A fitted model's guesses for materials that may not exist:

ML-r2SCAN+rVV10 gives Ru5MgPd3GeSb2 [Imm2] a modulus of elasticity in shear of 77 GPa.
ML-r2SCAN+rVV10 predicts that a film of Sb(0001) on LaScO3(010) (remark: this method failed a lab check) has an interfacial work of separation of 0.79 J/m2.
ML-DFT (r2SCAN) gives paired Au-on-Ag and Ag-on-Au antisites in SrAuAg [Pnma] (charge: 0) a close anti-site pair energy of 0.22 eV.
ML-DFT (r2SCAN) gives a neutral missing Pt atom in Ga3Pt [Cmmm] (Pt-rich chemical potentials) an energy of formation of 2.20 eV.
an ML model of the study of adsorption in HSE06 (starting from r2SCAN's structures) predicts that the (20-1) surface of C12H17NOZn [P-1] has a DFT-HSE06 adsorption energy of atomic hydrogen of 0.63 eV.
ML-hybrid DFT (HSE06) predicts that the (01-11) surface of Sr2Ca4SbAs3 [P3m1] (from the bulk band edges) has an ionization potential (IP) of 3.48 eV.
ML-r2SCAN+rVV10 predicts that amorphous Sc65Al35 oxide (remark: a learned potential made the glass) has a density of 3.62 g/cm3.
ML-QSGW predicts that Y2PrN3 [Pnma] (remark: 4f levels left out) has an estimated bandgap of 1.35 eV.
ML-DFT (r2SCAN) gives the (100) surface of Nd2WO6 [P2/c] a surface energy γ of 1.08 J/m2.
ML-r2SCAN+rVV10 predicts that AgCd2GaSe2S2 [P-1] has a bulk modulus of 54 GPa.
ML-DFT (r2SCAN) predicts that BiGaO3 [R3c] has a bulk modulus of 111 GPa.
an ML model of the study of adsorption in HSE06 (starting from r2SCAN's structures) gives the (111) surface of Mn3Sb [Pm-3m] a DFT-HSE06 adsorption energy of atomic hydrogen of -0.67 eV.
ML-r2SCAN+rVV10 gives 1L-HfS2 supported on Bi(01-12) an energy per unit area to separate the interface into unrelaxed slabs of 0.34 J/m2.
ML-r2SCAN+rVV10 predicts that glassy (Al2O3)0.58(SiO2)0.319(Ta2O5)0.101 (remark: a learned potential made the glass) has an E_form of -3.13 eV/atom.
ML-r2SCAN, quasi-harmonic to first order gives B3O3P [R32] a direction-averaged linear expansion coefficient αL(300 K) computed with the r2SCAN functional of 9.7 ppm/K.
ML-r2SCAN+rVV10 predicts that glassy B0.59Al0.41O0.88N0.41 (remark: a learned potential made the glass) has an E_form of -2.19 eV/atom.